Compound	Functional	Free energy of segregation to grain boundaries [eV]
I in Rh at 450 K	ML-r2SCAN	-1.35
gold containing dissolved antimony at 650 kelvin	ML-r2SCAN	-0.35